Estimated by a model fitted to DFT

The (P_{O} + Liᵢ) complex in monoclinic HfO₂ (space group P2₁/c, no. 14) was studied in ML-estimated HSE06, where its binding energy (positive if they attract) (P_O(+7) + Li_i(+1) → P_O–Li_i(+8)) equals -1.01 eV. Within estimated HSE06, As on C's site next to interstitial Be in 3C-SiC (space group F-43m) is found to have a binding energy (positive if they attract) (As_C(+1) + Be_i(0) → As_C–Be_i(+1)) of 0.35 eV.